Output of a DFT surrogate for possibly hypothetical materials.

[ML-r2SCAN with HSE06's shift] glassy SiO2-ZrO2 (molar ratio 54:46) (remark: a learned potential made the glass; this method failed a lab check): refractive index (633 nm) = 1.780
[ML-r2SCAN with HSE06's shift] glassy Hf0.65Zr0.25Al0.1O0.78N0.78 (remark: a learned potential made the glass; this method failed a lab check): refractive index (633 nm) = 2.478
[ML-r2SCAN with HSE06's shift] glassy Zn0.78Al0.22O0.66N0.3 (remark: a learned potential made the glass; this method failed a lab check): refractive index (633 nm) = 2.124
[ML-r2SCAN with HSE06's shift] amorphous Mo90Zr10 oxide (remark: a learned potential made the glass; this method failed a lab check): refractive index (633 nm) = 1.974
[ML-r2SCAN with HSE06's shift] glassy Hf0.66Zr0.29Mg0.05O1.12N0.55 (remark: a learned potential made the glass; this method failed a lab check): refractive index (633 nm) = 2.382
[ML-r2SCAN with HSE06's shift] glassy HfO2-TiO2-ZrO2-Al2O3 (molar ratio 52.6:32:12.4:3.1) (remark: a learned potential made the glass; this method failed a lab check): refractive index (633 nm) = 2.181
[ML-r2SCAN with HSE06's shift] glassy In2O3-ZnO-Al2O3 (molar ratio 48.8:45:6.2) (remark: a learned potential made the glass; this method failed a lab check): refractive index (633 nm) = 2.097
[ML-r2SCAN with HSE06's shift] amorphous Zn91Mo9 oxide (remark: a learned potential made the glass; this method failed a lab check): refractive index (633 nm) = 2.085